Estimated by a model fitted to DFT

4H-SiC, Ge on Si's site next to interstitial Li | surrogate HSE06 (remark: shallow levels aren't counted) | energy of the +1/-1 transition below the conduction band bottom: 0.01 eV
zinc-blende GaAs, complex of substitutional boron on the gallium sublattice and rhenium substituting for gallium | ML-predicted HSE06 (remark: shallow levels aren't counted) | energy of the +2/+1 transition below the conduction band bottom: 1.12 eV
β-Ga2O3, Si replacing a Ga atom beside P on the Ga site | estimated HSE06 (remark: shallow levels aren't counted) | energy of the +3/+1 transition below the conduction band bottom: 0.83 eV
monoclinic ZrO2, Sr on Zr's site next to W on Zr's site | ML-estimated HSE06 (remark: shallow levels aren't counted) | transition level below conduction band (-1/-2): 1.24 eV
m-HfO2, Al occupying one Hf site in the first coordination shell of a single Ni atom replacing Hf | ML-predicted HSE06 (remark: shallow levels aren't counted) | -3/-4 thermodynamic level below the CBM: 0.39 eV
rutile GeO2 in P42/mnm, Ga_Ge substitution paired with interstitial Co | surrogate HSE06 (remark: shallow levels aren't counted) | +1/0 transition level relative to the CBM (downward): 0.91 eV
wurtzite AlN in P63mc, Fe_Al-Zr_Al complex | surrogate HSE06 (remark: shallow levels aren't counted) | E_C − ε(+1/0): 2.99 eV